# Values estimated by a neural network for known or invented materials (not calculations)

With ML-HSE06 + SOC, we obtain for In0.9375Ga0.0625As/In0.0625Al0.25Ga0.6875Sb on InP(001) (remark: this method failed a lab check) an electron barrier from the first layer into the second of 1.07 eV.

Calculations on monoclinic HfV3O9 (space group P2_1/c) with ML-r2SCAN+U yield an energy of formation of -2.71 eV per atom.

With ML-r2SCAN+rVV10, we obtain for DyGa3C3 (space group Pbca) a bulk modulus of 155 GPa.

Calculations on P21/m HfSe3(001) on P4/nmm BiOBr(001) with ML-r2SCAN+rVV10 with HSE06 band edges yield a valence offset (film less substrate) of 2.15 eV.

With ML-r2SCAN+rVV10, we obtain for TiN(100)/AgInSe2(110), fit 2 (remark: this method failed a lab check) a work of separation of 0.82 J/m².

Calculations on P63/m Ti3Se4(10-10) on F-43m GaN(110), fit 2 with ML-r2SCAN+rVV10 (remark: this method failed a lab check) yield a work of separation of 1.62 J/m².

With ML-r2SCAN+rVV10, we obtain for YCrO3(110)/AgInSe2(110), fit 2 (remark: this method failed a lab check) a work of separation of 1.05 J/m².

Calculations on the (201) orthorhombic Y9AlZn2Si2Au4 surface (space group Cmmm) with ML-r2SCAN yield an adsorption energy of H by r2SCAN of -0.94 eV.